Task: estimate the ML-r²SCAN result for monoclinic Si8O2C3 (C2/m).
Answer: estimated band gap 0.47 eV

Task: estimate the ML-r²SCAN result for YFeCu3Ge4 (P4/nmm).
Answer: estimated band gap 0.00 eV

Q: What does ML-vdW-DF-cx give for cubic BeAl4S8 (F-43m)?
A: The estimated band gap is 0.00 eV.

Q: What does ML-r²SCAN give for rhombohedral Y3PSe3 (R3c)?
A: The estimated band gap is 1.29 eV.